Estimates, from a fitted model

# ML-estimated linear thermal expansion coefficient [10⁻⁶/K]; ML-estimated indentation hardness [HV]; ML-estimated Debye temperature [kelvin]
SiC0.96N0.04 is 2.7 2818 1071
Cs3ScMo3O12 is 20 323 240
cubic Lu0.04Sc0.96Ag [Pm-3m] is 15 181 274
AsMnOTe is 14 204 189
Fe0.33Mn0.67 is 15 620 443
Co5Ga6Sr is 13 731 359
O4Rb3V is 28 163 224
As4K8Ti is 32 141 194
RhSi2 is 9 915 391
SbSi6 is 3.9 776 442
SrLiCl0.56I2.24O0.1 is 39 71 164
Al0.42Ti1.58O3 is 10 1361 688
Yb0.3Co3.9Ni0.1Sb12 is 11 546 297
CuH2Se2 is 19 126 209
Te3P2 is 18 183 176
Ge2SSb2Te4 is 17 86 189